Approximate values from a learned model for materials that may not exist (not simulated directly)

When Mg<sub>5</sub>ZrRh<sub>6</sub> [Immm, orthorhombic] is calculated with ML-r2SCAN, the reflectance (650 nm) is 55.9 %.
We ran ML-r2SCAN on InGa<sub>2</sub>N<sub>3</sub> [Cc, monoclinic] and found that its zero point energy is 72.7 meV/atom.
We ran ML-r2SCAN on Sc<sub>2</sub>GeO<sub>4</sub>F<sub>2</sub> [Pnma, orthorhombic] and found that its elastic constant (C12) is 82 GPa.
We ran ML-r2SCAN on Sc<sub>2</sub>PtGe [Fm-3m, cubic] and found that its interband ε2 (1 eV) is 24.4.
When Im-3m Na(100) on Pnma Ni2Si(001), fit 3 is calculated with ML-r²SCAN+rVV10, the contact potential is -2.08 eV.
When Sr<sub>2</sub>MgAg<sub>4</sub>Ga<sub>3</sub> [P-4m2, tetragonal] is calculated with ML-r2SCAN, the lowest plasma frequency is 4.43 eV.
When La<sub>3</sub>Sc<sub>3</sub>SbSe<sub>4</sub>S [Pmm2, orthorhombic] is calculated with ML-r²SCAN+rVV10, the permittivity at 633 nm (ε1) is 2.2.
We ran ML-r²SCAN+rVV10 on I-4 Cu2ZnSnS4(100) on F-43m BN(110) and found that its interface dipole is -0.20 eV.
When Au2AsP2 [P-4m2] is calculated with ML-r2SCAN, the Poisson ratio is 0.358.
We ran ML-r2SCAN on ScBiRe<sub>4</sub> [F-43m, cubic] and found that its interband ε2 (1.25 eV) is 41.1.
When Cs<sub>3</sub>Np<sub>2</sub>O<sub>7</sub> [I4/mmm, tetragonal] is calculated with ML-r²SCAN shifted to the HSE06 gap, the birefringence at long wavelengths is 0.038.
We ran ML-r²SCAN+rVV10 shifted to the HSE06 gap on K<sub>2</sub>LiSbTe<sub>4</sub> [I-42m, tetragonal] and found that its refractive index at 589 nm is 3.21.